# Learned estimates of DFT results for materials that may not exist (not simulated directly)

ML-r2SCAN run on Mg4Zn12CoRh(0001) surface (space group P-3m1, No. 164) finished: workfunction = 4.06 eV
ML-r2SCAN run on PrRh3Ge(100) surface (space group Pm-3m, No. 221) finished: workfunction = 3.69 eV